Read every value below as a machine-learned estimate of what the stated method would give, not as a calculation or measurement. Some random noise has been added.

In this work, the segregation energy (best interface site versus semiconductor bulk, negative values favour pile-up) for one boron atom in an interstitial position at the Ge(111) face beneath a layer of Nb3Ge (remark: an idealized interface) at the ML-estimated r2SCAN level is -2.72 eV.
In ML-estimated r2SCAN, the dopant segregation energy (positive if the dopant prefers the semiconductor interior to every interface site) associated with sulfur on a host lattice site at the buried interface of PdAs2 (relaxed from COD 9012346)-covered Si(001) (remark: an idealized interface) is about -2.1 eV.
In this work, the pair binding energy for neutral pair from neutral constituents (energy cost of separating the pair) for the (Ru_{Ge}–Ta_{i}) defect complex in zinc-blende SiGe (F-43m, cubic, alloy in an ordered configuration) at the ML-estimated HSE06 level is about 2.1 eV.
Q: What is the ML-estimated HSE06 binding energy of the complex (neutral defects, energy released on pairing) for Cu on B's site next to Fe on B's site in cubic BAs (F-43m)? A: 0.6 eV.
With ML-estimated HSE06, the total cluster binding energy for a vacancy with three Bi on neighbouring lattice sites in Si (remark: all defects neutral) is 5.7 eV.
What does ML-estimated HSE06 give for the interstitial-to-cluster binding energy of an extra oxygen atom between lattice sites attached to the C2V cluster in diamond-cubic Ge (remark: all defects neutral)? 2.4 eV.
In the ML-estimated HSE06 description of the zirconium–oxygen complex (Zrᵢ–Oᵢ) in zinc-blende Si₀.₅Ge₀.₅ (an ordered alloy), the pair binding energy (positive = bound) for neutral defects is about 0.7 eV.
In the case of substitutional aluminum on the Si site where Re (hcp) meets Si(110) (remark: an idealized interface), the segregation energy per dopant atom from ML-estimated r2SCAN is -2.0 eV.
Going by ML-estimated r2SCAN, the work of separation (relaxed, with the impurity staying on whichever surface gives the lower energy) for TiN(001)/ZrO2(-111) (baddeleyite type) with chlorine at 0.45 monolayer coverage between film and substrate (remark: not checked against measurements) should be 0.23 J m-2.
Entry for a layer of TiN(001) on a substrate of fluorite-structured CaF2(110) with manganese at 0.17 monolayer coverage sandwiched between them (remark: not checked against measurements): ML-estimated r2SCAN relaxed film-substrate work of separation = 0.69 J m-2.
The binding energy (energy released when two neutral defects form a neutral pair) for a complex of one copper atom adsorbed on the sheet and substitutional tellurium on the Se site at nearest-neighbour separation in 1L WSe2, according to ML-estimated HSE06, is about 0.3 eV.
For a system consisting of the selenium-on-Si substitution at an interface site in the ZrIr3/Si(111) stack (remark: an idealized interface), the ML-estimated r2SCAN bulk-to-interface transfer energy (dopant energy at the best interface site minus that in the semiconductor) is about -1.9 eV.
For FeB-structured TiSi(001) covered first with a sheet density of 5.0e14 boron atoms per cm² and then with Al3Sc(111) (remark: this method has passed no lab check, and failed one on pairs that react), the work of separation (relaxed separated slabs minus the joined interface, per unit area, with the impurity on its preferred side) expected from ML-estimated r2SCAN+rVV10 is 2.60 J m-2.
